Predictions of a model fitted to DFT

Within ML-r2SCAN+rVV10, Si2InGaTe5 [Pm] is found to have an estimated energy band gap of 0.45 eV. GaAs/Hg0.6875Cd0.3125Se on MgSe(001) was studied in ML-HSE06 + spin-orbit coupling (remark: this method failed a lab check), where its Ec(second layer) - Ec(first layer) equals -0.93 eV. CdPdPt2O6 [#65] was studied in ML-r²SCAN, where its shear modulus G equals 66 GPa. gallium selenide monolayer on an iridium oxide (110) electrode was studied in ML-r2SCAN+rVV10, where its unrelaxed interfacial cleavage energy equals 0.42 J/m². Ca2PdCuAl4 [#38] was studied in ML-r²SCAN, where its formation energy per atom equals -0.52 eV per atom. Within ML-r²SCAN, NbSn [P63/mmc] is found to have a formation energy per atom of 0.01 eV per atom. Within ML-HSE06 + spin-orbit coupling, In0.1875Ga0.8125As0.3125Sb0.6875/Al0.125Ga0.875Sb on InP0.625Sb0.375(001) (remark: this method failed a lab check) is found to have an Ev(first layer) - Ev(second layer) of -0.02 eV. Ca3PbSn4O12 [Pm] was studied in ML-r²SCAN (remark: without LO-TO splitting), where its highest phonon wavenumber at q = 0 (without LO–TO splitting) equals 716 cm⁻¹. melt-quenched amorphous Al24.2Si15.6Ti1.2O37.2N21.8 was studied in ML-r²SCAN (remark: a learned potential made the glass), where its estimated band gap including tail states equals 2.55 eV. In0.0625Ga0.9375As0.1875Sb0.8125/GaSb on InAs(001) was studied in ML-HSE06 + spin-orbit coupling (remark: this method failed a lab check), where its Ev(first layer) - Ev(second layer) equals -0.06 eV. Within ML-r2SCAN+rVV10, melt-quenched amorphous germanium-arsenic-selenium (34 at.% Ge, 12 at.% As and 54 at.% Se) (remark: a learned potential made the glass) is found to have a formation energy per atom of -0.13 eV per atom. Within ML-r2SCAN with HSE06's shift, amorphous Ga20S45Se35 (remark: a learned potential made the glass; this method failed a lab check) is found to have an estimated optical band gap Eg from the Tauc plot of 1.49 eV.